As a reference point, Yb2SrAl2O7 has an ML-estimated polycrystalline bulk modulus of 160 GPa.